crystal & symmetry & system & method & result \\
\hline
CoSi & Pnma & (121)-oriented surface & ML-RPBE & H adsorption energy (RPBE) -0.36 eV \\
FeSb & Pnma & (010)-oriented surface & ML-r2SCAN & r2SCAN-calculated fluorine adsorption energy ΔE_F -0.74 eV \\
Nb2CdPd4 & P-1 & (010)-oriented surface & ML-BEEF-vdW, on RPBE's structures & BEEF-vdW-computed energy of adsorption for CO -1.28 eV \\
Co7Ge & C2/m & (31-1)-oriented surface & ML-r2SCAN & CO adsorption energy (r2SCAN) -1.83 eV \\
Na7CN2 & R-3m & (0001)-oriented surface & ML-RPBE & O adsorption energy (RPBE) -0.35 eV \\
Fe4Co4N & P-3m1 & (0001) surface & an ML model of the study of adsorption in HSE06 (starting from r2SCAN's structures) & Ead of S using HSE06 -1.90 eV \\
Sc2Pd3In5 & Cmc2_1 & (130)-oriented surface & an ML model of the study of adsorption in HSE06 (starting from r2SCAN's structures) & Ead of H using HSE06 -0.44 eV \\
SrAu4Si & Cmcm & (010)-oriented surface & ML-RPBE & O adsorption energy (RPBE) 0.26 eV \\